A fitted model's guesses for materials that may not exist (not simulated directly).

We ran ML-r²SCAN with HSE06's shift on amorphous Zr68Y32 oxide (remark: a learned potential made the glass; this method failed a lab check) and found that its estimated optical band gap (Tauc) is 5.18 eV. When amorphous Cr54Hf46 oxide is calculated with ML-r²SCAN with HSE06's shift (remark: a learned potential made the glass; this method failed a lab check), the estimated optical band gap (Tauc) is 3.84 eV. We ran ML-r²SCAN with HSE06's shift on amorphous titanium aluminum indium oxide (Ti0.59Al0.25In0.16O1.795) (remark: a learned potential made the glass; this method failed a lab check) and found that its estimated optical band gap (Tauc) is 4.11 eV. We ran ML-r²SCAN with HSE06's shift on a-Ge-W-Sb (21 at.% W and 18 at.% Sb, balance Ge) (remark: a learned potential made the glass; this method failed a lab check) and found that its estimated optical band gap (Tauc) is 1.04 eV.